Surrogate-model predictions

The Ti_Ga-As_N associate in gallium nitride GaN was studied in ML-hybrid DFT (HSE06), where its E_bind (energy released on pairing) for (As_N–Ti_Ga)⁰ formed from As_N⁰ + Ti_Ga⁰ equals 0.29 eV.
A vacancy of Hf next to interstitial O in HfO2 (space group Pca21) was studied in surrogate hybrid DFT (HSE06), where its E_bind (energy released on pairing) for neutral pair from neutral constituents equals 2.22 eV.
Within ML-predicted hybrid DFT (HSE06), the Te_O-Lu_Al associate in alpha-Al₂O₃ (space group R3̄c) is found to have an E_bind (energy released on pairing) for (Lu_Al–Te_O)⁺⁴ formed from Lu_Al⁰ + Te_O⁺⁴ of 1.07 eV.
Within ML-hybrid DFT (HSE06), the Sn_Si-Mg_Si associate in 4H-SiC (space group P6₃mc) is found to have an E_bind (energy released on pairing) for (Mg_Si–Sn_Si)⁺¹ formed from Mg_Si⁺¹ + Sn_Si⁰ of -0.04 eV.
Within ML-hybrid DFT (HSE06), the O_Mg-Al_Mg associate in magnesium oxide MgO is found to have an E_bind (energy released on pairing) for (Al_Mg–O_Mg)⁻⁴ formed from Al_Mg⁺¹ + O_Mg⁻⁴ + e⁻ of 2.37 eV.
Within estimated hybrid DFT (HSE06), the Sc_C-Mg_C associate in diamond (C) is found to have an E_bind (energy released on pairing) for (Mg_C–Sc_C)⁰ formed from Mg_C⁰ + Sc_C⁰ of 6.42 eV.
Within ML-estimated hybrid DFT (HSE06), the Sc_Al-Mn_Al associate in aluminum nitride AlN is found to have an E_bind (energy released on pairing) for neutral pair from neutral constituents of 0.12 eV.
La on Zr's site next to interstitial Cl in monoclinic ZrO2 (space group P21/c) was studied in ML-estimated hybrid DFT (HSE06), where its E_bind (energy released on pairing) for (La_Zr–Clᵢ)⁺¹ formed from La_Zr⁰ + Clᵢ⁺¹ equals 0.95 eV.